Predictions of a model fitted to DFT for real and hypothetical materials (not first-principles results)

Compound & Space group & Theory & Remark & Result \\
\hline
amorphous Si68Sn16Ge16 oxide & - & ML-r²SCAN+rVV10 & a learned potential made the glass & formation energy -2.54 eV/atom \\
Pd5Y3 & #63 & ML-r2SCAN & - & resistivity at 300 K 21.9 μΩ cm \\